Values estimated by a neural network for known or invented materials (not simulated directly):

Within ML-r²SCAN+rVV10, cubic Ge(110)/tetragonal CuBSe₂(101), lattice match 2 (remark: this method failed a lab check) is found to have an interface separation energy of 1.2 J/m².

β-W(110)/rock-salt MgO(100), lattice match 2 was studied in ML-r²SCAN+rVV10 (remark: this method failed a lab check), where its interface separation energy equals 1.4 J/m².

hexagonal La(0001)/tetragonal TaTe₄(100) was studied in ML-r²SCAN+rVV10 (remark: this method failed a lab check), where its interface separation energy equals 2.1 J/m².

Pm-3m CsPbBr3(110) on P63/mmc WSe2(0001) was studied in ML-r²SCAN+rVV10 (remark: this method failed a lab check), where its interface separation energy equals 0.2 J/m².

cubic Pd₁₆S₇(110)/hexagonal SrAgP(101̄4), lattice match 2 was studied in ML-r²SCAN+rVV10 (remark: this method failed a lab check), where its interface separation energy equals 2.1 J/m².

rhombohedral CuGaO₂(011̄2)/tetragonal BaTiO₃(100) was studied in ML-r²SCAN+rVV10 (remark: this method failed a lab check), where its interface separation energy equals 1.6 J/m².

scheelite CaWO₄(001)/orthorhombic Si₂N₂O(110) was studied in ML-r²SCAN+rVV10 (remark: this method failed a lab check), where its interface separation energy equals 1.8 J/m².

cubic Ir(100)/tetragonal BPO₄(100) was studied in ML-r²SCAN+rVV10 (remark: this method failed a lab check), where its interface separation energy equals 0.4 J/m².

Within ML-r²SCAN+rVV10, cubic NaBr(110)/tetragonal AlInP₂(100) [zincblende (110)] (remark: this method failed a lab check) is found to have an interface separation energy of 0.7 J/m².

hexagonal CdS(101̄0)/cubic Y₂O₃(110) was studied in ML-r²SCAN+rVV10 (remark: this method failed a lab check), where its interface separation energy equals 0.8 J/m².

Within ML-r²SCAN+rVV10, R-3m PtCoO2(01-12) on P-4m2 AlGaAs2(100) [zincblende (110)] (remark: this method failed a lab check) is found to have an interface separation energy of 1.5 J/m².

orthorhombic MgGeN₂(100)/C40 NbGe₂(0001) was studied in ML-r²SCAN+rVV10 (remark: this method failed a lab check), where its interface separation energy equals 2.7 J/m².

P63/mmc Sm(0001) on I-42d SiO2(110) was studied in ML-r²SCAN+rVV10 (remark: this method failed a lab check), where its interface separation energy equals 2.7 J/m².

hexagonal ScAl₃C₃(0001)/antifluorite Li₂O(111) was studied in ML-r²SCAN+rVV10 (remark: this method failed a lab check), where its interface separation energy equals 1.6 J/m².

Within ML-r²SCAN+rVV10, orthorhombic Sr₂PdO₃(001)/rock-salt MgO(100) (remark: this method failed a lab check) is found to have an interface separation energy of 0.7 J/m².

Within ML-r²SCAN+rVV10, TaN(101̄0) (P6̄2m)/orthorhombic GeAsSe(001) (remark: this method failed a lab check) is found to have an interface separation energy of 2.0 J/m².